# Estimates from a network trained on simulations for known or invented materials (not first-principles results)

an ML model of the study of adsorption in HSE06 (starting from r2SCAN's structures) run on monoclinic Cs3KTh2Te6(101) (space group C2/m) finished: CO adsorption energy (HSE06) = -0.54 eV
ML-r2SCAN run on monoclinic Na3LiNp2S6(51-2) (space group C2/m) finished: surface energy per unit area = 0.46 J/m^2
ML-r2SCAN+rVV10 run on amorphous Nb59Si36Bi5 oxide (remark: a learned potential made the glass) finished: Young's modulus = 59 GPa
ML-r2SCAN+rVV10 run on tetragonal K2MgGeSe4 (space group I-42m) finished: CBM effective mass = 0.51 m0
ML-r2SCAN run on Co–Sn–P glass (87 at.% Co, 7 at.% Sn and 6 at.% P) (remark: a learned potential made the glass) finished: formation energy = 0.08 eV per atom
ML-r2SCAN run on Zr2Mo6IrW3N3 (space group R-3) finished: rigidity modulus = 124 GPa
ML-RPBE run on cubic V3Ge(100) (space group Pm-3n) finished: Ead of O using RPBE = -2.50 eV
ML-r2SCAN run on orthorhombic MoRh2Zn2 (space group Cmmm) finished: rigidity modulus = 85 GPa